Learned estimates of DFT results for real and hypothetical materials (not first-principles results).

| Compound | Space group | Case | Method | Remark | Result |
|---|---|---|---|---|---|
| Cu2PO3(SbO4) | Cm, no. 8 | - | ML-r2SCAN and HSE06 | - | static dielectric constant 9.6 |
| Ta3V2Sb3O16(0001) slab | P3, no. 143 | - | ML-r2SCAN+rVV10 | - | ionization energy 4.54 eV |
| glassy Al0.61Si0.21Sr0.18O1.218N0.198 | - | - | ML-r2SCAN | a learned potential made the glass | formation energy -2.84 eV/atom |
| a-Zr0.9Sc0.1O1.95 on a GaN substrate | - | - | ML-r2SCAN with hybrid band edges | a learned potential made the glass; this method failed a lab check | electron barrier 1.35 eV |
| PdGaF6 | P-1, no. 2 | - | ML-r2SCAN | - | hole mass 13.0 m_e |
| P-3m1 AgScSe2(0001) on P42/nmc HfO2(100), fit 2 | - | - | ML-r2SCAN+rVV10 with HSE06 band edges | - | valence offset (film less substrate) 3.01 eV |
| Ba3Sc2MoO9 | P-3m1, no. 164 | - | ML-HSE06 | - | predicted band gap 3.15 eV |
| HoAlO3 | Pnma | (001) surface | ML-PBEsol | - | surface energy 1.86 J/m2 |
| ZrGe2 on GaSb(001) | - | - | ML-r2SCAN | - | interface energy 0.49 J/m² |
| LiErO2 | C2/c, no. 15 | - | ML-HSE06 | - | electronic permittivity 3.42 |
| AlZn2Cr7H7Ir21 | I4mm, no. 107 | - | ML-r2SCAN | - | formation energy -0.20 eV/atom |
| RbCuTe2 | P2_1/c, no. 14 | - | ML-r2SCAN | - | electronic permittivity by r2SCAN 9.9 |
| ZnNi7MoSe2O20 | P-1, no. 2 | - | ML-r2SCAN+U | - | bulk modulus 122 GPa |
| Ba16ZrSn7O32(11-2) slab | C2/m, no. 12 | - | ML-r2SCAN | - | surface energy 0.91 J/m2 |
| MnTl4Ni2GeO10 | P2_1, no. 4 | - | ML-HSE06, on the structure from r2SCAN+U | - | electronic permittivity 5.79 |
| In0.8125Al0.1875As/Zn0.5Mg0.5Se0.5Te0.5 on In0.875Al0.125As(001) | - | - | ML-HSE06+SOC | this method failed a lab check | hole barrier from the first layer into the second 0.65 eV |